Surrogate-model predictions

{"compound": "Cu3Au-type NbIr3 (100)/cubic LiCl (100)", "method": "ML-r²SCAN+rVV10", "remark": "this method failed a lab check: work of separation", "work of separation [J m-2]": 0.79}
{"compound": "trigonal PtSe2 (0001)/TiO2 (101) (I41/amd)", "method": "ML-r²SCAN+rVV10", "remark": "this method failed a lab check: work of separation", "work of separation [J m-2]": 0.29}